# Surrogate-model predictions for possibly hypothetical materials (not calculations)

1. LaAg$_{2}$SnGe in P4$_{1}$22: ML-r²SCAN daylight transmittance of a 10 nm film 24.9 %
2. Ba$_{2}$LaMg in P4mm: ML-r²SCAN daylight transmittance of a 10 nm film 38.3 %
3. Mg$_{2}$ScAl$_{2}$PdW$_{2}$ in P4/mmm: ML-r²SCAN daylight transmittance of a 10 nm film 21.9 %
4. Y$_{2}$Nb$_{2}$TeAuC$_{2}$ in P6$_{3}$mc: ML-r²SCAN daylight transmittance of a 10 nm film 32.6 %
5. Ta3Ti2 in P4/mbm: ML-r²SCAN daylight transmittance of a 10 nm film 24.2 %
6. Y$_{5}$Ru$_{4}$Ga in P4/mmm: ML-r²SCAN daylight transmittance of a 10 nm film 34.6 %
7. Mg$_{5}$Zr$_{9}$Ti$_{6}$N$_{5}$ in Cmm2: ML-r²SCAN daylight transmittance of a 10 nm film 25.6 %
8. Sn$_{3}$PtAl$_{3}$Si$_{2}$ in P-62m: ML-r²SCAN daylight transmittance of a 10 nm film 10.3 %
9. VZrGaIn in Pmmm: ML-r²SCAN daylight transmittance of a 10 nm film 22.7 %
10. AlScRu$_{2}$ in P4/mmm: ML-r²SCAN daylight transmittance of a 10 nm film 48.1 %
11. Sr$_{3}$Mg$_{2}$Sn$_{7}$ in P2/m: ML-r²SCAN daylight transmittance of a 10 nm film 25.7 %
12. VN in Pm-3m: ML-r²SCAN daylight transmittance of a 10 nm film 29.1 %
13. Sb2Ni3Fe in P63/mmc: ML-r²SCAN daylight transmittance of a 10 nm film 24.4 %
14. SrZn$_{2}$GaCu in I4mm: ML-r²SCAN daylight transmittance of a 10 nm film 24.6 %
15. Ge$_{2}$LiIn in P4/mmm: ML-r²SCAN daylight transmittance of a 10 nm film 16.9 %
16. Ni$_{2}$IrSb in P312: ML-r²SCAN daylight transmittance of a 10 nm film 23.1 %
17. BaCaLa$_{2}$Si$_{3}$Ni$_{4}$Au in P1: ML-r²SCAN daylight transmittance of a 10 nm film 33.9 %
18. Li$_{6}$MgGa$_{2}$ in R-3m: ML-r²SCAN daylight transmittance of a 10 nm film 39.3 %
19. Ba$_{2}$NdPtS$_{6}$ in Amm2: ML-r²SCAN daylight transmittance of a 10 nm film 70.8 %
20. AgBi$_{3}$ in Cmce: ML-r²SCAN+rVV10 daylight transmittance of a 10 nm film 16.8 %
21. Zr$_{4}$VIr in I422: ML-r²SCAN daylight transmittance of a 10 nm film 20.1 %
22. Ba$_{2}$NiAu$_{2}$ in C2/m: ML-r²SCAN daylight transmittance of a 10 nm film 36.3 %
23. Ti6C4Sb in Cmcm: ML-r²SCAN daylight transmittance of a 10 nm film 26.1 %
24. TbNi4P2 in P42/mnm: ML-r²SCAN daylight transmittance of a 10 nm film 34.9 %
25. BaPdSn$_{2}$Ge in I4mm: ML-r²SCAN daylight transmittance of a 10 nm film 19.6 %
26. La$_{6}$Si$_{2}$C in Fm-3m: ML-r²SCAN daylight transmittance of a 10 nm film 26.9 %
27. PdSiTe$_{2}$ in I-42d: ML-r²SCAN daylight transmittance of a 10 nm film 34.4 %
28. BaCuSnAs in Cmme: ML-r²SCAN+rVV10 daylight transmittance of a 10 nm film 43.5 %
29. TaAl$_{2}$Co in F-43m: ML-r²SCAN daylight transmittance of a 10 nm film 19.3 %
30. VTiZnC in R3m: ML-r²SCAN daylight transmittance of a 10 nm film 24.7 %
31. ScCu$_{5}$Au$_{2}$ in P4/mmm: ML-r²SCAN daylight transmittance of a 10 nm film 27.1 %
32. Ca8In2Ga2Cu2Sn5 in P3m1: ML-r²SCAN daylight transmittance of a 10 nm film 20.6 %